Estimates for ideal, clean interfaces

estimated r²SCAN+rVV10 gives a film of rhombohedral RbLaO2 (10-14) on rhombohedral TlSbTe2 (0001) a work of separation per unit area of 0.34 J/m2. estimated r²SCAN+rVV10 gives a film of orthorhombic Bi2GeO5 (110) on monoclinic Al2O3 (100) a work of separation per unit area of 1.11 J/m2. estimated r²SCAN+rVV10 gives a film of cubic CaS (100) on cubic GaN (100) a work of separation per unit area of 1.11 J/m2. estimated r²SCAN+rVV10 gives a film of orthorhombic SrSi6N8 (010) on rhombohedral CaCO3 (10-14) a work of separation per unit area of 1.59 J/m2. estimated r²SCAN+rVV10 gives a film of tetragonal Pt2Si (100) on orthorhombic Sr3As4 (110) (remark: this method failed a lab check: work of separation) a work of separation per unit area of 1.68 J/m2. estimated r²SCAN+rVV10 predicts that Cmcm YSi(001) on P63/mmc MoS2(0001) (remark: this method failed a lab check: work of separation) has a work of separation per unit area of 0.91 J/m2. estimated r²SCAN+rVV10 predicts that a film of CrB-type NiB (111) on cubic LuMg (110) has a work of separation per unit area of 3.45 J/m2. estimated r²SCAN+rVV10 gives a film of orthorhombic SrCaGe (100) on tetragonal BaTe2 (100) a work of separation per unit area of 1.43 J/m2. estimated r²SCAN+rVV10 predicts that a film of cubic CoAl (110) on cubic CaF2 (111) (remark: this method failed a lab check: work of separation) has a work of separation per unit area of 0.38 J/m2. estimated r²SCAN+rVV10 predicts that a film of cubic CaF2 (110) on cubic Xe (110) has a work of separation per unit area of 0.13 J/m2. estimated r²SCAN+rVV10 gives Rh (001)/ThO2 (110) (remark: this method failed a lab check: a work of adhesion's change between two substrates) an interface separation energy of 1.62 J/m2. estimated r²SCAN+rVV10 gives a film of hexagonal Nb3S4 (10-10) on orthorhombic TcP3 (100) (remark: this method failed a lab check: work of separation) a work of separation per unit area of 1.61 J/m2.